Output of a DFT surrogate (not simulated directly)

formula & functional & remark & total dielectric constant (electronic + ionic) \\
\hline
Ge$_{35}$Sb$_{18}$Se$_{47}$ glass & ML-r2SCAN & a learned potential made the glass & 22.5 \\
Si$_{0.97}$Lu$_{0.03}$O$_{1.985}$ glass & ML-r2SCAN & a learned potential made the glass & 4.00 \\
amorphous Zr46Bi37Ti17 oxide & ML-r2SCAN & a learned potential made the glass & 25.8 \\
amorphous Te74Ir26 oxide & ML-r2SCAN & a learned potential made the glass & 22.0 \\